Predictions of a model fitted to DFT for real and hypothetical materials (not calculations):

We ran ML-HSE on orthorhombic Ag2 Cl6 Te1 (Cmc21) and found that its estimated E_gap is 3.20 eV. When AlTiTaO6 (P21212) is calculated with ML-DD-r²SCANH with spin-orbit coupling, the estimated E_gap is 4.94 eV. We ran ML-HSE on monoclinic Co1 Ni9 Rh6 Ti9 (Cm) and found that its estimated E_gap is 0.00 eV. We ran ML-HSE on triclinic Nb1 O14 Rb1 Sc4 Te3 (P-1) and found that its estimated E_gap is 3.50 eV. When monoclinic B2 Eu1 N1 O7 Ra2 Ti3 (C2/m) is calculated with ML-HSE, the estimated E_gap is 0.06 eV. We ran ML-HSE on monoclinic Cs1 O7 P2 Ti1 (P21/c) and found that its estimated E_gap is 3.17 eV. We ran ML-HSE on monoclinic Pd3 Se4 (C2/m) and found that its estimated E_gap is 0.00 eV. We ran ML-HSE on orthorhombic Al1 C2 Hf4 (Cmcm) and found that its estimated E_gap is 0.00 eV.